Estimated by a model fitted to DFT

1. FeCo(110) on a TiAl3(001) substrate: surrogate r2SCAN+rVV10 ideal work of separation 4.33 J/m²
2. VN(100) on a BPO4(100) substrate: surrogate r2SCAN+rVV10 (remark: this method failed a lab check: work of separation) ideal work of separation 0.47 J/m²
3. MnSb(10-10) on an AgInS2(110) substrate: surrogate r2SCAN+rVV10 (remark: this method failed a lab check: work of separation) ideal work of separation 1.18 J/m²
4. R-3c LaCuO3(01-12) on I4/mmm TiGa3(001): surrogate r2SCAN+rVV10 ideal work of separation 6.76 J/m²
5. hexagonal C(0001) on a PdGe(111) substrate: surrogate r2SCAN+rVV10 ideal work of separation 0.56 J/m²
6. Pm-3m TbMg(100) on Cmcm ScSi(001): surrogate r2SCAN+rVV10 ideal work of separation 2.32 J/m²
7. I4/mcm Hf2Si(001) on Fm-3m Mg2Ge(110): surrogate r2SCAN+rVV10 (remark: this method failed a lab check: work of separation) ideal work of separation 2.37 J/m²
8. Cu(110) on a BaMgF4(010) substrate: surrogate r2SCAN+rVV10 (remark: this method failed a lab check: work of separation) ideal work of separation 0.48 J/m²
9. MnGa(001) on a hexagonal NbN(10-10) substrate: surrogate r2SCAN+rVV10 ideal work of separation 3.16 J/m²
10. GaP(110) on a ScNiBi(110) substrate: surrogate r2SCAN+rVV10 ideal work of separation 1.42 J/m²
11. V(110) on a TbHg(100) substrate: surrogate r2SCAN+rVV10 ideal work of separation 3.25 J/m²
12. TaMoN(001) on a tetragonal HfO2(001) substrate: surrogate r2SCAN+rVV10 (remark: this method failed a lab check: work of separation) ideal work of separation 2.37 J/m²
13. CaSe(100) on a MgBe2N2(10-11) substrate: surrogate r2SCAN+rVV10 ideal work of separation 0.42 J/m²
14. AlPO4(0001) on a BaMg2Sb2(0001) substrate: surrogate r2SCAN+rVV10 ideal work of separation 1.74 J/m²
15. Pm(0001) on a SrGa2Te4(010) substrate: surrogate r2SCAN+rVV10 (remark: this method failed a lab check: work of separation) ideal work of separation 1.45 J/m²
16. K(110) coating on Zr-terminated CaZrO3(010): surrogate r2SCAN+rVV10 (remark: this method failed a lab check: a work of adhesion's change between two substrates) ideal work of separation 0.62 J/m²
17. Ag3Sn(100) on a bcc W(100) substrate: surrogate r2SCAN+rVV10 ideal work of separation 3.34 J/m²
18. AlN(10-10) on a ZnCl2(110) substrate: surrogate r2SCAN+rVV10 ideal work of separation 1.08 J/m²
19. Cmcm VB(010) on Cmce LaOS(110): surrogate r2SCAN+rVV10 (remark: this method failed a lab check: work of separation) ideal work of separation 2.5 J/m²
20. V3Sn(100) on a Pd(100) substrate: surrogate r2SCAN+rVV10 ideal work of separation 4.41 J/m²
21. Ti5Al2C3(0001) on a PtSi(101) substrate: surrogate r2SCAN+rVV10 ideal work of separation 4.4 J/m²
22. Nb3Ge(100) on a Pt2Si(101) substrate: surrogate r2SCAN+rVV10 ideal work of separation 3.89 J/m²
23. WN(10-10) on a Rb2PtS2(011) substrate: surrogate r2SCAN+rVV10 (remark: this method failed a lab check: work of separation) ideal work of separation 0.56 J/m²
24. HoMg(100) on a CuRhO2(01-12) substrate: surrogate r2SCAN+rVV10 (remark: this method failed a lab check: work of separation) ideal work of separation 3.84 J/m²
25. Au(111) on a Ta2B(101) substrate: surrogate r2SCAN+rVV10 ideal work of separation 3.6 J/m²
26. P4/mmm Ba2Nb5O9(001) on P-6m2 WC(10-10): surrogate r2SCAN+rVV10 ideal work of separation 3.09 J/m²
27. HfSe2(0001) on a Mg2Si(110) substrate: surrogate r2SCAN+rVV10 ideal work of separation 0.48 J/m²
28. Be(10-10) on a Ba2ZrS4(101) substrate: surrogate r2SCAN+rVV10 (remark: this method failed a lab check: work of separation) ideal work of separation 0.91 J/m²
29. PdCoO2(01-12) on a Ti(0001) substrate: surrogate r2SCAN+rVV10 ideal work of separation 5.13 J/m²
30. TaB(010) on a LaH2(110) substrate: surrogate r2SCAN+rVV10 ideal work of separation 2 J/m²
31. Fd-3m YRh2(100) on Cmcm CrB(010): surrogate r2SCAN+rVV10 ideal work of separation 3.7 J/m²
32. Nb3Te(111) on a Ti2O(0001) substrate: surrogate r2SCAN+rVV10 ideal work of separation 4.07 J/m²